compound & space group & system & functional & remark & result \\
\hline
TiAl₃/α-Ga₂O₃(0001) & - & - & ML-DFT (r2SCAN) & - & interface energy -3.33 J/m² \\
a-Si–Mg–O–N (34.1 at.% Si, 1.4 at.% Mg, 54.2 at.% O and 10.3 at.% N) & - & - & ML-r²SCAN+rVV10 & a learned potential made the glass & formation energy -2.59 eV/atom \\
BaHf0.75Ti0.25O3/LaScO3 on Ba0.5Pb0.5SnO3(001) & - & - & an ML model of a dielectric-dependent hybrid+SOC & this method failed a lab check & electron barrier from the first layer into the second 1.79 eV \\
Ni₇Sc₃B₂ & Cmmm, #65 & - & ML-DFT (r2SCAN) & - & bulk modulus 169 GPa \\
barium ruthenium trioxide & Pm3̄m, #221 & (110) surface plane & ML-DFT (r2SCAN) & - & work function 4.50 eV \\
Zr6Pb4C3 & R-3m & Pb and C on each other's sites, charge: 0 & ML-DFT (r2SCAN) & - & energy to exchange two nearby atoms 4.47 eV \\
amorphous Zn87Y6Al7 oxynitride with 66% N & - & - & ML-r²SCAN+rVV10 & a learned potential made the glass & formation energy -0.86 eV/atom \\
1L-ZrNCl/TaSe₂ & - & - & ML-r²SCAN+rVV10 & - & unrelaxed work of separation 0.23 J/m² \\